- GdAl₇Nb₈O₃₂ (No. 6): ML-r2SCAN static permittivity 14.5
- amorphous Sb67Mg33 oxide: ML-HSE06 (remark: a learned potential made the glass) predicted gap with tail states 3.73 eV
- KZn₂(BiO₃)Br₂ (No. 155): ML-r2SCAN shear modulus 12.1 GPa
- BiGaO₃(001) on MgAl₂C₂(0001): ML-r2SCAN+rVV10 (remark: this method failed a lab check) work of separation 1.20 J/m²
- Ta9O21(SbO4) (I-4), (120) surface, from the bulk band edges: ML-r2SCAN ionization energy 8.15 eV
- molybdenum phosphide deposited on 6H-SiC(0001): ML-r2SCAN with HSE06 band edges (remark: this method failed a lab check) electron barrier 0.63 eV
- RaSrTa₂PdO₈ (No. 12): ML-r2SCAN energy of formation -2.85 eV/atom
- Co₂AlAu (No. 225): ML-r2SCAN, from the Fermi surface mean plasma frequency 5.27 eV